Approximate values from a learned model for real and hypothetical materials (not calculations)

ML-DFT (r2SCAN) gives Cs₂Au₂Sn in Fdd2 a bulk modulus of 18 GPa.
ML-DFT (r2SCAN) gives GaP₂ in P2₁/c an energy of formation of -0.3 eV/atom.
ML-r²SCAN+rVV10 gives W₄SeS₃O₄ in P2₁/m a mean linear thermal expansion at 300 K of 6 ppm/K.
ML-DFT (r2SCAN) gives a La₄RhZn(110) slab in F-43m an adsorption energy of H by r2SCAN of -1.0 eV.
ML-DFT (r2SCAN) gives amorphous Ti68Al22N10 oxide (remark: a learned potential made the glass) a static dielectric constant of 23.
ML-DFT (r2SCAN) gives Si₁₃Ta₃Ge₂ in P2/m a shear modulus of 101 GPa.
ML-DFT (r2SCAN) gives CaTlAg₂SbF₉ in P2/m an energy of formation of -2.4 eV/atom.
ML-r²SCAN with HSE06 band edges gives an Ag-site vacancy (V_Ag) in La₂AgP₂O in C2/m (under the most favorable growth conditions for the defect) (remark: further charges may be stable) a formation energy with Fermi level in mid gap of 0.1 eV.
ML-hybrid DFT (HSE06) gives amorphous Si₀.₈₂Ta₀.₁₈OxNy (N/(N+O) = 0.24) (remark: a learned potential made the glass) a predicted gap with tail states of 3.5 eV.
ML-r²SCAN+rVV10 predicts that C₁₃H₁₀ClNO in P-1 has an energy of formation of -0.1 eV/atom.
ML-r²SCAN+rVV10 predicts that In₄HfSe₈ in R3m has a predicted band gap of 0.6 eV.
ML-r²SCAN+D3 gives amorphous Ga₁₀S₄₃Se₃₀Si₁₇ (remark: a learned potential made the glass) a formation energy of -0.4 eV/atom.
ML-r²SCAN+rVV10 with HSE06 band edges predicts that bcc Nb(110) on top of cation-ordered rock-salt Li₃NbO₄(110) (remark: this method failed a lab check) has an electron barrier of 0.9 eV.
ML-r²SCAN+rVV10 predicts that the δ-Ni₂Si(100)/rock-salt TbN(100) interface (remark: this method failed a lab check) has a work of separation of 2.6 J/m².
ML-DFT (r2SCAN) predicts that a (110)-oriented surface of NaTiO(AsO₄) in C2/c (from the bulk band edges) has an ionization energy of 8.1 eV.
ML-r²SCAN+rVV10 gives Pm-3n Nb3Te(110) on P63/mmc Ru(0001), fit 2 (remark: this method failed a lab check) a work of separation of 4.9 J/m².